Machine-learning estimates, not calculations

diamond-cubic Ge [Fd-3m], S on Ge's site next to interstitial Li by ML-HSE -> binding energy (positive if they attract) (S_Ge(0) + Li_i(+1) → S_Ge–Li_i(+1)) 0.61 eV
ferroelectric orthorhombic HfO₂, Lu_Hf-Lu_Hf associate by estimated HSE (remark: shallow levels aren't counted) -> transition level above valence band (0/-2) 1.01 eV
zinc-blende CdTe [F-43m], In on Cd's site next to La on Cd's site by estimated HSE -> binding energy (positive if they attract) (between neutral defects) -0.21 eV
HfSiO4 [I41/amd], Lu on Si's site next to interstitial Cu by ML-predicted HSE (remark: shallow levels aren't counted) -> transition level above valence band (0/-2) 6.05 eV
β-SiC, Be_Si-Cd_Si associate by ML-HSE (remark: shallow levels aren't counted) -> transition level below conduction band (0/-1) 1.61 eV
CaF₂ [#225], P_F-S_F associate by ML-HSE (remark: shallow levels aren't counted) -> transition level below conduction band (+2/+1) 5.73 eV
anatase TiO₂ [#141], La_Ti-Sc_Ti associate by surrogate HSE -> binding energy (positive if they attract) (La_Ti(+1) + Sc_Ti(0) → La_Ti–Sc_Ti(+1)) 0.44 eV
β-Si₃N₄, K_Si-V_Si associate by surrogate HSE (remark: shallow levels aren't counted) -> transition level above valence band (-2/-3) 2.6 eV
α-quartz GeO₂, Al_Ge-Sc_Ge associate by ML-estimated HSE -> binding energy (positive if they attract) (Al_Ge(-1) + Sc_Ge(-1) → Al_Ge–Sc_Ge(-2)) -0.9 eV
zinc blende ZnS, diffusion of zinc-site tungsten via zinc vacancies, q = -3 by surrogate HSE -> migration barrier 1.85 eV
WC-type TaN, diffusion of tantalum-site hydrogen via tantalum vacancies by surrogate r²SCAN -> migration barrier 3.07 eV
theta-Al₂O₃, Sn_Al-Hᵢ associate by ML-estimated HSE -> binding energy (positive if they attract) (Sn_Al(+1) + H_i(+1) → Sn_Al–H_i(+2)) -0.55 eV
cuprite Cu₂O, Inᵢ migration, q = +1 by surrogate r²SCAN -> migration barrier 0.43 eV
wurtzite ZnO, Ta_Zn-Liᵢ associate by ML-estimated HSE -> binding energy (positive if they attract) (Ta_Zn(+2) + Li_i(+1) → Ta_Zn–Li_i(+3)) -0.96 eV
monoclinic ZrO₂, Crᵢ migration, q = +2 by ML-estimated HSE -> migration barrier 2.71 eV
diamond cubic Si [#227], Ag_Si-Feᵢ associate by ML-predicted HSE (remark: shallow levels aren't counted) -> transition level above valence band (0/-1) 0.71 eV